Estimates from a network trained on simulations for real and hypothetical materials:

According to ML-HSE06, Dy3MnGaS7 in #173 (remark: 4f levels left out) has a predicted bandgap energy of 2.81 eV.